# ML estimates for real and hypothetical materials

[ML-r2SCAN+rVV10] NaCuOsCl6 (C2): electron effective mass m* = 8.3 m0
[ML-r2SCAN+U] Ca6MnO8 (Fm-3m): electron effective mass m* = 1.26 m0
[ML-r2SCAN] Pb2LuAl3O8 (Pn-3m): electron effective mass m* = 0.73 m0
[ML-r2SCAN] Ca3Al6BSb6RhO24 (R32): electron effective mass m* = 1.29 m0
[ML-r2SCAN] Ce2H4Te (R-3m): electron effective mass m* = 6.5 m0
[ML-r2SCAN] Na2PtOS2 (P1): electron effective mass m* = 1.03 m0
[ML-r2SCAN+rVV10] ScH12RhBr3N4Cl3 (P-1): electron effective mass m* = 3.1 m0
[ML-r2SCAN] CuTmTiS4 (P2): electron effective mass m* = 1.07 m0
[ML-r2SCAN] CaBi2O4 (P21/c): electron effective mass m* = 0.93 m0
[ML-r2SCAN] Cs3Lu(PO4)2 (P21/m): electron effective mass m* = 0.47 m0
[ML-r2SCAN+rVV10] HAs2PO6 (P21/c): electron effective mass m* = 1.57 m0
[ML-r2SCAN+rVV10] Cs2AgScCl6 (P42/mmc): electron effective mass m* = 2.12 m0